Surrogate-model predictions

{"formula": "Lu (0001) on top of ZrTe₅ (010)", "xc": "ML-r2SCAN+rVV10", "interfacial work of separation [J m-2]": 1.9}
{"formula": "Mo₂C (101) on top of Dy (0001)", "xc": "ML-r2SCAN+rVV10", "interfacial work of separation [J m-2]": 3.9}
{"formula": "LiGaO₂ (010)–CuPd (110) interface", "xc": "ML-r2SCAN+rVV10", "remark": "this method failed a lab check: a work of adhesion's change between two substrates", "interfacial work of separation [J m-2]": 1.4}
{"formula": "MgBr₂ (0001) on top of Ca₃GeO (110)", "xc": "ML-r2SCAN+rVV10", "interfacial work of separation [J m-2]": 0.4}
{"formula": "MgTe₂ (110) on top of AlInP₂ (100) [zincblende (110)]", "xc": "ML-r2SCAN+rVV10", "interfacial work of separation [J m-2]": 0.7}
{"formula": "CoGa (110) on top of Ti₂O₃ (01-12)", "xc": "ML-r2SCAN+rVV10", "interfacial work of separation [J m-2]": 1.7}
{"formula": "Ca₄As₂O (101) on top of Al₄C₃ (0001)", "xc": "ML-r2SCAN+rVV10", "interfacial work of separation [J m-2]": 0.8}
{"formula": "P63/mcm Y5Ge3(0001) on Fddd TiGe2(010)", "xc": "ML-r2SCAN+rVV10", "interfacial work of separation [J m-2]": 2.5}
{"formula": "PdTe (10-10) on top of AlB2-type YSi₂ (11-20)", "xc": "ML-r2SCAN+rVV10", "interfacial work of separation [J m-2]": 0.8}
{"formula": "ZrH₂ (101) on top of BeSe (100)", "xc": "ML-r2SCAN+rVV10", "remark": "this method failed a lab check: work of separation", "interfacial work of separation [J m-2]": 1}
{"formula": "Fm-3m Rb2TeCl6(100) on Pnma SrY2O4(001)", "xc": "ML-r2SCAN+rVV10", "interfacial work of separation [J m-2]": 0.4}
{"formula": "In (101) on top of RuSb₂ (010)", "xc": "ML-r2SCAN+rVV10", "remark": "this method failed a lab check: work of separation", "interfacial work of separation [J m-2]": 1.3}
{"formula": "CaWO₄ (001)–V (110) interface", "xc": "ML-r2SCAN+rVV10", "remark": "this method failed a lab check: a work of adhesion's change between two substrates", "interfacial work of separation [J m-2]": 2.2}
{"formula": "SrSn₂As₂ (0001) on top of Sr₂Sn (100)", "xc": "ML-r2SCAN+rVV10", "remark": "this method failed a lab check: work of separation", "interfacial work of separation [J m-2]": 0.7}
{"formula": "YCo₅ (10-10) on top of rhombohedral Ga₂O₃ (01-12)", "xc": "ML-r2SCAN+rVV10", "remark": "this method failed a lab check: work of separation", "interfacial work of separation [J m-2]": 2.4}
{"formula": "P6/mmm LaCu2(0001) on Fm-3m Na2Te(111)", "xc": "ML-r2SCAN+rVV10", "remark": "this method failed a lab check: work of separation", "interfacial work of separation [J m-2]": 0.6}
{"formula": "Mo₃Si (110) on top of ZrRh₃ (110)", "xc": "ML-r2SCAN+rVV10", "interfacial work of separation [J m-2]": 5.7}
{"formula": "TbHg (111) on top of Cu₃Al (100)", "xc": "ML-r2SCAN+rVV10", "interfacial work of separation [J m-2]": 2.3}
{"formula": "TaP (001) on top of Ca₅P₃O₁₂F (11-20)", "xc": "ML-r2SCAN+rVV10", "remark": "this method failed a lab check: work of separation", "interfacial work of separation [J m-2]": 1.5}
{"formula": "MnGa (001) on top of PtSe₂ (0001)", "xc": "ML-r2SCAN+rVV10", "interfacial work of separation [J m-2]": 1.9}
{"formula": "MoB (001) on top of Rh (100)", "xc": "ML-r2SCAN+rVV10", "interfacial work of separation [J m-2]": 5.3}
{"formula": "ZrSi (010) on top of Ti₂O (10-10)", "xc": "ML-r2SCAN+rVV10", "interfacial work of separation [J m-2]": 3.9}
{"formula": "Fm-3m ZrO2(111) on Pmn21 Cu2ZnSiS4(010)", "xc": "ML-r2SCAN+rVV10", "interfacial work of separation [J m-2]": 0.7}
{"formula": "MoN-terminated MoN (11−20)–CuAu (101) interface", "xc": "ML-r2SCAN+rVV10", "remark": "this method has passed no lab check, and failed one on pairs that react", "interfacial work of separation [J m-2]": 2.8}